Estimates, from a fitted model

Table. ML-estimated band gap [eV].
Cs2P (No. 62): 0.90
Na0.425K0.075Pb1.75GeS4: 2.08
Ba0.95Mg0.05Se: 3.38
Ga0.9979Mn0.0021N: 3.31
Pr4Ge3S6O6: 3.50
Si2.92Ge0.08N4: 5.25
Cs2AgBiBr0.64I5.36: 1.94
TlBiS0.04Se1.96: 0.10
LiLuSe2: 2.93
VWO5: 1.60
Sc13S17Br3: 2.39
ordered Mg0.2Cd0.4Hg0.4Se: 1.18
OsBS (No. 14): 1.35
Li0.14Zn0.8Ge1.2Ga0.86N3: 3.18
RbH3(MoO3)2: 2.38
Ta0.5Hf0.48N0.52O1.5: 2.23
Sm0.92La0.08MnTe3: 0.34
NaIn16As9Se11: 1.17
NaB3: 1.96
Bi2Se3O12: 3.60
BiKTe2: 0.58
Rb5GeAs3 (No. 14): 0.95
H1.94F0.06: 13.23
SrLi2SiSe4: 3.29